Source of all values: a machine-learned model estimating the named method's output, not calculations or measurements. Some random noise has been added.

For a vacancy whose nearest neighbours include four B in diamond-cubic germanium with the titanium interstitial attached, ML-HSE06 gives the capture energy (drop in energy on adding one neutral interstitial to the neutral cluster) as 4.0 eV.
Method: ML-r²SCAN; property: relaxed interfacial work of separation; structure: Al$_{3}$Sc(111) in contact with PtCoO$_{2}$(01$\bar{1}$2) (delafossite structure) across an interface containing 2/3 ML of nitrogen (remark: not checked against measurements); value: 2.7 J/m^2.
For the separation energy per unit area (after relaxation, impurity kept on the side that minimizes the energy) for the Mo(110)/W$_{2}$C(111) (ζ-Fe2N structure) boundary decorated with 12.2 atoms of hydrogen per square nanometre (remark: this method has passed no lab check, and failed one on pairs that react), the ML-r2SCAN+rVV10 value is about 2.98 J/m^2.
Next is the Nᵢ–P_Si complex in HfSiO₄ (I4₁/amd), where ML-HSE06 puts the association energy (neutral defects, energy released on pairing) at 4.2 eV.
In the case of the Nb$_{2}$Se/Si(001) interface with palladium at an interstitial site (remark: an idealized interface), the segregation energy (negative when the best interface site is more stable than a site inside the semiconductor) from ML-r²SCAN is about -0.71 eV.
We report the ML-r2SCAN+rVV10 relaxed work of separation (cost per unit area of detaching the film, with the impurity on the more favourable face) for the Nb(110)/MgO(001) (rock salt structure) stack with boron at a dose of 2.8e14 cm^-2 between the layers (remark: this method failed a lab check: a work of adhesion's change between two substrates) as 1.3 J/m^2.
Result for interstitial tantalum at the junction of Pd$_{5}$B$_{2}$ and Si(001) (remark: an idealized interface), ML-r²SCAN level, bulk-to-interface segregation energy: -2.1 eV.
As for C on O's site next to Cl on O's site in cubic Y2O3 (Ia-3), the binding energy (positive = bound) for neutral defects with ML-HSE06 comes out at 3.1 eV.
In this work, the minimum segregation energy (interface minus semiconductor interior, at the most favourable site) for an interstitial hydrogen atom in the interfacial region of Zr$_{5}$Ge$_{3}$/Si(111) (remark: an idealized interface) at the ML-r²SCAN level is -1.2 eV.
